Estimated by a model fitted to DFT

According to ML-r²SCAN+rVV10, a CuZn(110) coating on NbN(001) (rock salt type) (remark: this method has passed no lab check, and failed one on pairs that react) has an interface separation energy of 1.8 J m⁻².